crystalline W3TiOs4 on amorphous Al2O3
functional: ML-r2SCAN
remark: a learned potential made the glass
unrelaxed W<sub>sep</sub>: 2.59 J m⁻²

a-Ge–Se–S (39 at.% Ge, 45 at.% Se and 16 at.% S)
functional: ML-r2SCAN+D3
remark: a learned potential made the glass
formation energy E<sub>f</sub>: -0.19 eV atom⁻¹

orthorhombic AuSbTe in Pnma, (1 0 0) slab
functional: ML-r2SCAN
specific surface energy: 0.19 J m⁻²

Rh(100)–monolayer SnSe<sub>2</sub> interface
functional: ML-r2SCAN+rVV10 with HSE06 band edges
remark: this method failed a lab check
φ<sub>Bn</sub>: 0.26 eV

Cu(110)–monolayer WS<sub>2</sub> interface
functional: ML-r2SCAN+rVV10 with HSE06 band edges
remark: this method failed a lab check
φ<sub>Bn</sub>: 0.56 eV

monoclinic NaAlSeS in C2/m, (1 0 -1) slab
functional: ML-r2SCAN+rVV10
specific surface energy: 0.35 J m⁻²

tetragonal strontium fluoride iodide in P4/nmm, I vacancy defect (v<sub>I</sub>)
functional: ML-DD-RSH-CAM
remark: further charges may be stable
(0/-) acceptor level above the valence band: 5.51 eV

ScMgHf14C8N8 in Pm, (210) surface
functional: an ML model of the study of adsorption in HSE06 (starting from r2SCAN's structures)
CH<sub>3</sub> adsorption energy (HSE06): 0.38 eV

NiIn2GeO6 in P-3c1
functional: ML-r2SCAN+U
G-modulus: 82 GPa

Y2CoGa3 in P3m1
functional: ML-r2SCAN
Drude plasma frequency: 1.91 eV

cubic beryllium dibromide in I-43m
functional: ML-PBE0
remark: without LO-TO splitting
top zone-centre optical mode: 581 cm^-1

monoclinic CuCrTiS<sub>4</sub> in P2, N at the S position (N<sub>S</sub>)
functional: an ML model of the study of a defect (r2SCAN, against HSE06's band edges)
remark: further charges may be stable
defect formation energy E<sub>f</sub> (E<sub>F</sub> at midgap, most favorable chemical potentials): 1.79 eV

BN(110) (F-43m) with a ThGe(100) (Fm-3m) overlayer, lattice match 2
functional: ML-r2SCAN+rVV10
remark: this method failed a lab check
work per unit area to separate the interface into two free surfaces: 0.86 J m⁻²

monolayer Sb2Te3 on ZrSiTe
functional: ML-r2SCAN+rVV10
unrelaxed work of adhesion: 0.28 J m⁻²

hexagonal La<sub>3</sub>CuSiS<sub>7</sub> in P6<sub>3</sub>, Mg at the Cu position (Mg<sub>Cu</sub>)
functional: ML-HSE06
remark: further charges may be stable
(+/0) donor level above the valence band: 2.67 eV

tetragonal NH<sub>4</sub>K<sub>5</sub>Zn<sub>4</sub>Sn<sub>5</sub>S<sub>17</sub> in I-4m2, (1 0 3) slab, from the bulk band edges
functional: ML-r2SCAN+rVV10
ionization energy: 5.23 eV

trigonal LaY<sub>4</sub>Ga<sub>11</sub>Co<sub>3</sub> in P-31m, (10-11) slab
functional: ML-RPBE
E<sub>ads</sub>(N) from RPBE: -0.63 eV

GaAs0.8125P0.1875/In0.5Ga0.5As on GaAs(110)
functional: ML-HSE06+SOC
remark: this method failed a lab check
E<sub>c</sub>(In<sub>0.5</sub>Ga<sub>0.5</sub>As) - E<sub>c</sub>(GaAs<sub>0.8125</sub>P<sub>0.1875</sub>): -0.34 eV

orthorhombic calcium metaantimonate in Pbcn
functional: ML-HSE06
predicted energy gap: 4.27 eV

cubic PtHg<sub>3</sub> in Pm-3m, (2 2 1) slab
functional: ML-r2SCAN
vacuum work function: 4.33 eV

YPd5Hg2 in I4/mmm
functional: ML-r2SCAN
formation energy: -0.53 eV atom⁻¹

Th3Pd4Ga7 in C2/m, (10-1) surface
functional: ML-r2SCAN+rVV10
vacuum work function: 3.90 eV

rhombohedral Sc<sub>2</sub>SiSe in R-3m, (10-11) slab
functional: ML-r2SCAN+rVV10
vacuum work function: 4.14 eV

monoclinic NdCuS<sub>2</sub> in P2<sub>1</sub>/c, Sb at the S position (Sb<sub>S</sub>)
functional: ML-r2SCAN with HSE06 band edges
remark: further charges may be stable; 4f levels left out
(0/-) acceptor level above the valence band: 0.68 eV

trigonal Na<sub>2</sub>SrAlBi<sub>4</sub>Mo<sub>2</sub>P<sub>2</sub> in P3m1
functional: ML-r2SCAN
bulk modulus B: 39.9 GPa

rhombohedral Y<sub>2</sub>NiAl<sub>3</sub> in R-3, (01-12) slab
functional: ML-PBEsol
vacuum work function: 3.44 eV

CdSe–In<sub>0.5</sub>Ga<sub>0.5</sub>As heterointerface, strained to InP (001)
functional: ML-HSE06+SOC
remark: this method failed a lab check
E<sub>c</sub>(In<sub>0.5</sub>Ga<sub>0.5</sub>As) - E<sub>c</sub>(CdSe): 0.05 eV

tetragonal MgHg<sub>2</sub>CdSe<sub>4</sub> in I-42m, (1 0 2) slab, from the bulk band edges
functional: ML-HSE06
ionization energy: 6.22 eV

film of CuAu(101) on VSi<sub>2</sub>(11−21)
functional: ML-r2SCAN+rVV10
remark: this method failed a lab check
reversible work per unit area to separate the interface into two free surfaces: 2.65 J m⁻²

monoclinic cupric sulfate in P2<sub>1</sub>/m, (1 2 -1) slab
functional: ML-r2SCAN+U+rVV10
specific surface energy: 0.48 J m⁻²

tetragonal K<sub>2</sub>BeSnSe<sub>4</sub> in I-4
functional: ML-r2SCAN+rVV10
conduction-band effective mass: 0.52 m0

monoclinic TlTaF<sub>6</sub> in P2/c
functional: ML-r2SCAN
ε<sub>elec</sub> from r2SCAN: 2.60